Estimates from a network trained on simulations for known or invented materials (not simulated directly):

Compound  Symmetry  Case  Method  Remark  Result
HfAs2O7  #14  -  ML-r2SCAN meta-GGA  -  effective hole mass 12.6 mₑ
Ag2MgSiS4  Pmn21  Ag and Mg on each other's sites, charge: 0  ML-r2SCAN meta-GGA  -  formation energy of a close antisite pair 0.29 eV
Pt5SbSe3  #7  -  ML-r2SCAN meta-GGA  -  bulk resistivity at room temperature 43.1 μΩ·cm
film of CrB-type NiB(010) on hexagonal Cd(0001)  -  -  ML-r2SCAN+rVV10  this method failed a lab check  work of separation 1.65 J/m2